Machine-learning estimates, not calculations

ML-estimated r2SCAN+rVV10 run on Pm-3n Mo3Si(100) on P42/mnm RuO2(110) finished: work per unit area to separate the interface into two free surfaces = 3.69 J m⁻²
ML-estimated r2SCAN+rVV10 run on BaF2(111) (fluorite structure) with a Ta(110) overlayer (remark: this method failed a lab check: a work of adhesion's change between two substrates) finished: reversible work per unit area to separate the interface into two free surfaces = 0.79 J m⁻²
ML-estimated r2SCAN+rVV10 run on tetragonal NbAs(001)/orthorhombic La3TaO7(110) stack (remark: this method failed a lab check: work of separation) finished: work per unit area to separate the interface into two free surfaces = 1.97 J m⁻²
ML-estimated r2SCAN+rVV10 run on fcc Rh(111)/rhombohedral Ti5Al2C3(0001) stack finished: work per unit area to separate the interface into two free surfaces = 5.97 J m⁻²
ML-estimated r2SCAN+rVV10 run on cubic V3Si(100)/cubic Rb2S(110) stack (remark: this method failed a lab check: work of separation) finished: work per unit area to separate the interface into two free surfaces = 1 J m⁻²
ML-estimated r2SCAN+rVV10 run on tetragonal WSi2(110)/orthorhombic InS(010) stack (remark: this method failed a lab check: work of separation) finished: work per unit area to separate the interface into two free surfaces = 1.62 J m⁻²
ML-estimated r2SCAN+rVV10 run on Fm-3m Ca(111) on Fm-3m YSe(100) finished: work per unit area to separate the interface into two free surfaces = 0.83 J m⁻²
ML-estimated r2SCAN+rVV10 run on tetragonal MnF2(110)/cubic Ag2O(110) stack finished: work per unit area to separate the interface into two free surfaces = 0.7 J m⁻²